- Na8ZnSi4Hg3S16 in No. 7: ML-r2SCAN+rVV10 hole effective mass 3.08 m_0
- Fr2ZnBr3I in No. 11: ML-r2SCAN+rVV10 hole effective mass 1.93 m_0
- SrLi6Zn2Si6Ge3O24 in No. 4: ML-r2SCAN hole effective mass 12.2 m_0
- C12H10O16Tb2 in No. 2: ML-r2SCAN+rVV10 hole effective mass 5.5 m_0
- Na2ErNpO6 in No. 14: ML-r2SCAN hole effective mass 3.18 m_0
- K3BrCl2 in Immm: ML-r2SCAN+rVV10 hole effective mass 2.75 m_0
- Be7SbH28S14Cl18 in Cmm2: ML-r2SCAN+rVV10 hole effective mass 7.9 m_0
- Dy4H5Cl3O5 in No. 2: ML-r2SCAN+rVV10 hole effective mass 4.1 m_0
- C2H6Br3InSe in No. 2: ML-r2SCAN+rVV10 hole effective mass 4.3 m_0
- Cs2KSiTe3 in No. 2: ML-r2SCAN+rVV10 hole effective mass 2.09 m_0
- T-GdTaO4: ML-r2SCAN hole effective mass 3.01 m_0
- CsK2Al3Si3O12 in Pmma: ML-r2SCAN hole effective mass 7.0 m_0